Neural-network predictions for possibly hypothetical materials (not first-principles results).

According to an ML model of the study of a defect (r2SCAN+rVV10, against HSE06's band edges), interstitial H in Be4PoTe3 (I-42m) (remark: further charges may be stable) has a ΔEf of the defect at midgap under optimal growth conditions for its formation of 1.60 eV.
At the ML-r2SCAN with HSE06 band edges level, S vacancy in IrPS (Pbca) (in the growth that favours it most) (remark: further charges may be stable) shows a midgap formation energy of 2.68 eV.
According to ML-r2SCAN with HSE06 band edges, the Ca interstitial in orthorhombic Sb2O3 (#56) (in the growth environment that most promotes this defect) (remark: further charges may be stable) has a midgap formation energy of 2.66 eV.
At the ML-r2SCAN+rVV10 with HSE06 band edges level, a Mg-on-Mn substitution in Tl2MnSiTe4 (#15) (in the growth environment that most promotes this defect) (remark: further charges may be stable) shows a midgap formation energy of 0.16 eV.
At the ML-r2SCAN with HSE06 band edges level, a Tb-on-Ca substitution in Ca6GeO8 (#225) (in the growth environment that most promotes this defect) (remark: further charges may be stable) shows a midgap formation energy of -0.43 eV.
At the ML-r2SCAN+rVV10 with HSE06 band edges level, Al vacancy in LiCuAl2Te4 (I-42m) (in the growth that favours it most) (remark: further charges may be stable) shows a midgap formation energy of 1.16 eV.
According to ML-r2SCAN with HSE06 band edges, a missing S atom in In3GaS6 (#141) (in the growth environment that most promotes this defect) (remark: further charges may be stable) has a midgap formation energy of -0.15 eV.
At the ML model of the study of a defect (r2SCAN+rVV10, against HSE06's band edges) level, Bi on Se's site in Li2Se3 (Fdd2) (remark: further charges may be stable) shows a ΔEf of the defect at midgap under optimal growth conditions for its formation of 1.42 eV.